ML-r²SCAN with spin–orbit coupling gives orthorhombic PoBrF3 in Pnma a valence-band spin-splitting energy of 0.0 meV.

ML-r²SCAN with spin–orbit coupling predicts that Rb3WO(SH)S3 in Pmn21 has a valence-band spin-splitting energy of 0.1 meV.

ML-r²SCAN with spin–orbit coupling predicts that monoclinic Hg2SnF8 in C2/m has a valence-band spin-splitting energy of 0.0 meV.

ML-r²SCAN with spin–orbit coupling predicts that monoclinic BaAlTaO5 in C2/c has a valence-band spin-splitting energy of 0.0 meV.

ML-r²SCAN with spin–orbit coupling predicts that orthorhombic RbSH·H2O in Cmc2_1 has a valence-band spin-splitting energy of 0.0 meV.

ML-r²SCAN with spin–orbit coupling predicts that rhombohedral B8H10I2 in R3m has a valence-band spin-splitting energy of 2.8 meV.

ML-r²SCAN with spin–orbit coupling predicts that orthorhombic Fr2TlTaO4 in Imm2 has a valence-band spin-splitting energy of 11.1 meV.

ML-r²SCAN with spin–orbit coupling predicts that trigonal BiHg3P3 in P-31m has a valence-band spin-splitting energy of 0.0 meV.

ML-r²SCAN with spin–orbit coupling gives tetragonal I2BrF9 in P-4c2 a valence-band spin-splitting energy of 2.5 meV.

ML-r²SCAN with spin–orbit coupling gives tetragonal Cs2ZrIBr5 in I4mm a valence-band spin-splitting energy of 0.0 meV.

ML-r²SCAN with spin–orbit coupling gives Li2ZnBr4 in Pnma a valence-band spin-splitting energy of 0.0 meV.

ML-r²SCAN with spin–orbit coupling predicts that orthorhombic CsK3Mg8As4H8 in Cmcm has a valence-band spin-splitting energy of 0.0 meV.

ML-r²SCAN with spin–orbit coupling gives triclinic O6H16N6NiS2 in P-1 a valence-band spin-splitting energy of 0.0 meV.

ML-r²SCAN with spin–orbit coupling predicts that triclinic Sr2La2In2PdPtO12 in P-1 has a valence-band spin-splitting energy of 0.0 meV.

ML-r²SCAN with spin–orbit coupling gives triclinic C16H15AgN4O3S in P-1 a valence-band spin-splitting energy of 0.0 meV.

ML-r²SCAN with spin–orbit coupling predicts that monoclinic KGaHf2O6 in C2/c has a valence-band spin-splitting energy of 0.0 meV.

ML-r²SCAN with spin–orbit coupling predicts that monoclinic Li2In2SiS6 in Cc has a valence-band spin-splitting energy of 0.0 meV.

ML-r²SCAN with spin–orbit coupling gives Cs6TlSb3F24 in P21/c a valence-band spin-splitting energy of 0.0 meV.

ML-r²SCAN with spin–orbit coupling predicts that tetragonal Rb2BaCeF8 in I-4m2 has a valence-band spin-splitting energy of 0.1 meV.

ML-r²SCAN with spin–orbit coupling gives monoclinic AgMgInTe3 in Cm a valence-band spin-splitting energy of 0.7 meV.

ML-r²SCAN with spin–orbit coupling predicts that Y3Pd(PO4)4 in Fmm2 has a valence-band spin-splitting energy of 0.4 meV.

ML-r²SCAN with spin–orbit coupling gives orthorhombic Mg5Sc3CrSeS10 in Pna2_1 a valence-band spin-splitting energy of 0.0 meV.

ML-r²SCAN with spin–orbit coupling predicts that monoclinic K2Pb2Te3 in P2_1/m has a valence-band spin-splitting energy of 0.0 meV.

ML-r²SCAN with spin–orbit coupling predicts that monoclinic YSb3O6 in P2_1/m has a valence-band spin-splitting energy of 0.0 meV.

ML-r²SCAN with spin–orbit coupling gives orthorhombic La4MgO8 in Cmmm a valence-band spin-splitting energy of 0.0 meV.

ML-r²SCAN with spin–orbit coupling gives trigonal Hg3ZrHf2O9 in P-3m1 a valence-band spin-splitting energy of 0.0 meV.

ML-r²SCAN with spin–orbit coupling predicts that RbNaRe2O8 in Fmm2 has a valence-band spin-splitting energy of 0.0 meV.

ML-r²SCAN with spin–orbit coupling gives monoclinic La2YInO6 in P2_1/c a valence-band spin-splitting energy of 0.0 meV.

ML-r²SCAN with spin–orbit coupling gives tetragonal Ag3MnCl4 in I-42m a valence-band spin-splitting energy of 0.9 meV.

ML-r²SCAN with spin–orbit coupling gives monoclinic Na2LiPoH3 in C2/c a valence-band spin-splitting energy of 0.0 meV.

ML-r²SCAN with spin–orbit coupling gives orthorhombic Sr2VN3 in Cmce a valence-band spin-splitting energy of 0.0 meV.

ML-r²SCAN with spin–orbit coupling gives hexagonal Sr3NbN3 in P6_3/m a valence-band spin-splitting energy of 0.0 meV.